Surrogate-model predictions

With estimated r2SCAN+rVV10, we obtain for Pt(001) on GeO2(110) (rutile structure) (remark: this method failed a lab check: a work of adhesion's change between two substrates) a reversible work per unit area to separate the interface into two free surfaces of 1.13 J m⁻².

With estimated r2SCAN+rVV10, we obtain for hexagonal C(0001)/hexagonal Os(10-11) a work per unit area to separate the interface into two free surfaces of 0.64 J m⁻².